Task: estimate the ML-r²SCAN with HSE06 band edges result for Zn on the Zr site in ZrO2 (zirconium oxide) in Pca21, orthorhombic (Δμ at the growth limit of lowest defect ΔHf) (remark: further charges may be stable).
Answer: ΔEf(q = +2) with the Fermi energy at the VBM 2.2 eV

Task: estimate the ML-r²SCAN with HSE06 band edges result for Te vacancy in Cu2HgSiTe2Se2 in C2 (in the growth that favours it most) (remark: further charges may be stable).
Answer: ΔEf(q = +2) with the Fermi energy at the VBM 1.6 eV

Q: What does ML-r²SCAN+rVV10 with HSE06 band edges give for O on the S site in SrAu2S2 (strontium gold sulfide) in I41/amd, tetragonal (Δμ at the growth limit of lowest defect ΔHf) (remark: further charges may be stable)?
A: The ΔEf(q = +2) with the Fermi energy at the VBM is 2.3 eV.

Q: What does ML-r²SCAN with HSE06 band edges give for an O self-interstitial in HfSiO4 in I41/a, tetragonal (Δμ at the growth limit of lowest defect ΔHf) (remark: further charges may be stable)?
A: The ΔEf(q = +2) with the Fermi energy at the VBM is 2.5 eV.

Task: estimate the ML-r²SCAN+rVV10 with HSE06 band edges result for an O antisite on the Te site in Cd4TeO3 in Pmn21, orthorhombic (Δμ at the growth limit of lowest defect ΔHf) (remark: further charges may be stable).
Answer: ΔEf(q = +2) with the Fermi energy at the VBM 1.1 eV

Q: What does ML-r²SCAN with HSE06 band edges give for Mg on Al's site in Ca3Al3NbSi2O14 in P321 (in the growth that favours it most) (remark: further charges may be stable)?
A: The ΔEf(q = +2) with the Fermi energy at the VBM is 1.1 eV.

Task: estimate the ML-r²SCAN with HSE06 band edges result for Hf on Zr's site in InZrTaO6 in P-31c (in the growth that favours it most) (remark: further charges may be stable).
Answer: ΔEf(q = +2) with the Fermi energy at the VBM -0.9 eV

Task: estimate the ML-r²SCAN with HSE06 band edges result for Ni on the Ge site in MgSr2BaGe2O8 in P-3m1, trigonal (Δμ at the growth limit of lowest defect ΔHf) (remark: further charges may be stable).
Answer: ΔEf(q = +2) with the Fermi energy at the VBM -0.3 eV